Learned estimates of DFT results.

We ran ML-r2SCAN with HSE06's shift on B–Al–K–O glass (20.8 at.% B, 18 at.% Al, 2 at.% K and 59.2 at.% O) (remark: a learned potential made the glass; this method failed a lab check) and found that its predicted optical band gap (Tauc) is 6.8 eV. We ran ML-r2SCAN with HSE06's shift on amorphous As41Ge27Se29S3 (remark: a learned potential made the glass; this method failed a lab check) and found that its predicted optical band gap (Tauc) is 1.0 eV. When Hf–Y–Al–Lu–O glass (16.2 at.% Hf, 8.1 at.% Y, 7 at.% Al, 5.5 at.% Lu and 63.2 at.% O) is calculated with ML-r2SCAN with HSE06's shift (remark: a learned potential made the glass; this method failed a lab check), the predicted optical band gap (Tauc) is 5.6 eV. When amorphous Y58Si24Zr18 oxide is calculated with ML-r2SCAN with HSE06's shift (remark: a learned potential made the glass; this method failed a lab check), the predicted optical band gap (Tauc) is 5.6 eV.